Surrogate-model predictions

At the ML-estimated r²SCAN+rVV10 level, TiGa3(112) on WS2(0001) (remark: this method failed a lab check: work of separation) shows a work of interfacial separation of 0.49 J/m^2.
According to ML-estimated r²SCAN+rVV10, Ni3S2(10-11) on BaAgP(10-10) (remark: this method failed a lab check: work of separation) has a work of interfacial separation of 0.68 J/m^2.
According to ML-estimated r²SCAN+rVV10, P63/mmc MoS2(0001) on Immm RbO(001) has a work of interfacial separation of 0.33 J/m^2.
At the ML-estimated r²SCAN+rVV10 level, Hf2S(0001) on tetragonal MoO2(101) shows a work of interfacial separation of 4.24 J/m^2.
At the ML-estimated r²SCAN+rVV10 level, YCuO2(10-10) on BAs(111)B shows a work of interfacial separation of 0.89 J/m^2.
According to ML-estimated r²SCAN+rVV10, BaMg2As2(0001) on CuCl(100) has a work of interfacial separation of 1.06 J/m^2.
At the ML-estimated r²SCAN+rVV10 level, NiSb2(010) on CdTe(110) (remark: this method failed a lab check: work of separation) shows a work of interfacial separation of 0.51 J/m^2.
At the ML-estimated r²SCAN+rVV10 level, TbMg(110) on TiSi2(021) (Cmcm) shows a work of interfacial separation of 2.47 J/m^2.